- silver copper aluminum sulfide (AgCuAl₂S₄) (C2): ML-HSE06 energy of formation -0.9 eV per atom
- TiN(001) bonded to zircon-structured YVO₄(110): ML-r2SCAN+rVV10 with HSE06 band edges electron barrier 0.2 eV